Machine-learning estimates, not calculations

Task: estimate the ML-r2SCAN+rVV10 result for a film of tetragonal V8N(100) on cubic TaN(100).
Answer: W_sep 4.27 J m⁻²

Q: What does ML-r2SCAN+rVV10 give for P42/mnm RuO2(100) on P-62m TaN(10-11)?
A: The W_sep is 3.78 J m⁻².

Task: estimate the ML-r2SCAN+rVV10 result for a film of rhombohedral NiS(10-11) on orthorhombic Te2SO7(010) (remark: this method failed a lab check: work of separation).
Answer: W_sep 0.26 J m⁻²

Q: What does ML-r2SCAN+rVV10 give for a film of hexagonal Pd2Si(11-21) on cubic MgAu(110)?
A: The W_sep is 2.35 J m⁻².

Task: estimate the ML-r2SCAN+rVV10 result for a film of cubic Ir(110) on palmierite-type Sr3V2O8(01-12) (remark: this method failed a lab check: work of separation).
Answer: W_sep 1.3 J m⁻²

Q: What does ML-r2SCAN+rVV10 give for a film of C15 YRh2(100) on monoclinic HfSe3(001) (remark: this method failed a lab check: work of separation)?
A: The W_sep is 1.77 J m⁻².

Task: estimate the ML-r2SCAN+rVV10 result for a film of orthorhombic Cr3C2(100) on L10 MnPt(110).
Answer: W_sep 4.17 J m⁻²

Q: What does ML-r2SCAN+rVV10 give for a film of rhombohedral CuAlO2(01-12) on orthorhombic CsCuO(110)?
A: The W_sep is 0.46 J m⁻².

Task: estimate the ML-r2SCAN+rVV10 result for a film of CrB-type NiB(111) on tetragonal CuGaS2(101) (remark: this method failed a lab check: work of separation).
Answer: W_sep 1.04 J m⁻²

Q: What does ML-r2SCAN+rVV10 give for a film of cubic La(110) on β-W(100)?
A: The W_sep is 3.69 J m⁻².

Task: estimate the ML-r2SCAN+rVV10 result for a film of tetragonal PrOI(001) on tetragonal CaMoO4(001).
Answer: W_sep 0.25 J m⁻²

Task: estimate the ML-r2SCAN+rVV10 result for P4/mmm NbRu(111) on I4/m Hf5Te4(110).
Answer: W_sep 2.59 J m⁻²

Q: What does ML-r2SCAN+rVV10 give for a film of hexagonal Cr2AlC(0001) on rhombohedral B13C2(0001)?
A: The W_sep is 5.32 J m⁻².

Task: estimate the ML-r2SCAN+rVV10 result for a film of cubic LuPd(111) on hexagonal Tm(0001).
Answer: W_sep 2.9 J m⁻²

Task: estimate the ML-r2SCAN+rVV10 result for a film of rhombohedral Bi(0001) on orthorhombic YF3(101) (remark: this method failed a lab check: work of separation).
Answer: W_sep 0.28 J m⁻²

Q: What does ML-r2SCAN+rVV10 give for P63/mmc Tc(0001) on P63/mmc Mg(0001)?
A: The W_sep is 2.75 J m⁻².